Estimates for ideal, clean interfaces

With ML-estimated r2SCAN+rVV10, we obtain for Pm-3m TmIn3(110) on P63/mcm Nb5N6(0001) a work of separation of 2.38 J/m².
Calculations on Ima2 Sr<sub>2</sub>In<sub>2</sub>O<sub>5</sub> (100) covered by F-43m titanium nickel tin (110) with ML-estimated r2SCAN+rVV10 yield a work of separation of 2.81 J/m².